Machine-learning estimates, not calculations

wurtzite GaN (space group P63mc), complex of the Mn_Ga substitutional defect and Hf at a site normally held by Ga at nearest-neighbour separation by ML-predicted HSE06 => binding energy of the complex formed via Hf_Ga(+1) + Mn_Ga(0) → Hf_Ga–Mn_Ga(+1) 0.22 eV
bixbyite In2O3 (space group Ia-3), nearest-neighbor pair of an extra, interstitial manganese atom and a Zr_In substitution by estimated HSE06 => binding energy (positive if they attract) (Zr_In(+1) + Mn_i(0) → Zr_In–Mn_i(+1)) 0.05 eV
α-quartz SiO2, complex of substitutional Sr on the Si sublattice and a Zr_Si substitution by surrogate HSE06 => binding energy (positive if they attract) (Sr_Si(+2) + Zr_Si(0) → Sr_Si–Zr_Si(+2)) 0.71 eV
cuprite Cu2O, nearest-neighbor pair of a Cu vacancy and Sn in place of one Cu atom by estimated HSE06 => binding energy of the pair in charge state 0 0.82 eV
monoclinic HfO2, nearest-neighbour configuration of substitutional Ti on the Hf site and one Hf atom in an interstitial position by estimated HSE06 => complex binding energy, Ti_Hf(-1) + Hf_i(+1) → Ti_Hf–Hf_i(0) 1.58 eV
cubic BN, single Mg atom replacing B next to the Ga_B substitutional defect by surrogate HSE06 => binding energy (Fermi level at the conduction band's bottom) -0.3 eV
α-Al2O3, La_Al-Sn_Al complex by ML-predicted HSE06 => binding energy evaluated at mid-gap 0.23 eV
Hf0.5Zr0.5O2 in hafnia's polar orthorhombic form, with Hf and Zr in alternate (001) planes, extra K atom between lattice sites as a nearest neighbour of a single N atom replacing O by surrogate HSE06 => energy gain upon N_O(+1) + K_i(+1) → N_O–K_i(+2) 0.1 eV
silicon, nearest-neighbour configuration of interstitial N and an interstitial Li atom by ML-predicted HSE06 => binding energy (Fermi level at the valence band's top) 0.19 eV
zinc-blende GaP (space group F-43m), Li on Ga's site next to interstitial Li by surrogate HSE06 => binding energy (attraction positive) for Li_Ga(-1) + Li_i(+1) → Li_Ga–Li_i(0) 0.79 eV
bulk 2H-WSe2, B_W substitution paired with N on the Se site by ML-predicted HSE06 => binding energy with the Fermi level at mid-gap -0.58 eV
InGaZnO4 (space group P2/m), Y occupying one In site in the first coordination shell of one Al atom in place of a host Zn atom, an ordered alloy by estimated HSE06 => binding energy of the complex formed via Al_Zn(+1) + Y_In(0) → Al_Zn–Y_In(+1) 0.05 eV